| Compound | Space group | Theory | Result |
|---|---|---|---|
| Gd2NiPSi | P21/m, No. 11 | ML-r²SCAN | volume-specific absorption cross-section σ_abs/V of a small sphere in H₂O (400–700 nm) 16.1 μm²/μm³ |
| C7H11BrN2OTe | C2 | ML-r2SCAN+SOC | band gap Eg including spin-orbit coupling (r2SCAN) 2.50 eV |
| Sr2Rh4YGa3 | P-4m2 | ML-r²SCAN | Poisson ratio 0.346 |
| RaFe2OS2 | Pmmn | ML-r2SCAN and HSE06 | total infrared intensity 2875 km/mol |
| Na2AuY5O9 | P212121, No. 19 | ML-r²SCAN | atomic volume 14.5 Å³ per atom |
| GdTi4V6Zn9Ni2 | R-3m | ML-r²SCAN | 13 component of the elastic stiffness tensor in Voigt notation 67 GPa |
| ZnMo6Te6 | C2, No. 5 | ML-r²SCAN | mass per unit volume 6.88 g/cm³ |
| MgMoPd14 | P4/mmm | ML-r²SCAN | figure of merit ρ0λ 12.4 ×10⁻¹⁶ Ω m² |
| CaPt2S4 | P21/m, No. 11 | ML-r2SCAN shifted to the HSE06 gap | 589 nm refractive index 3.40 |
| Ba2Ti3O8 | C2/m | ML-r2SCAN+U shifted to the HSE06 gap | RI (long-wavelength limit) 2.06 |
| ordered K1.5Li0.5O | Ibam, No. 72 | ML-r2SCAN+rVV10 shifted to the HSE06 gap | 589 nm refractive index 1.74 |
| ordered Ag3Te0.5Se1.5S3Pt | Pm, No. 6 | ML-r2SCAN+rVV10 | 66 component of the elastic stiffness tensor in Voigt notation 17.1 GPa |
| OAlGe3 | I4mm, No. 107 | ML-r²SCAN | max. phonon frequency 585 cm^-1 |
| Ba2AlTe4 | P21/m | ML-r2SCAN+rVV10 | K/G 1.88 |
| RbPbAs3S6 | P1, No. 1 | ML-r2SCAN shifted to the HSE06 gap | predicted absorption onset relative to the band gap 0.155 eV |
| ThV3As2Mo2 | P3m1 | ML-r²SCAN | optical reflectivity R at 450 nm 55.1 % |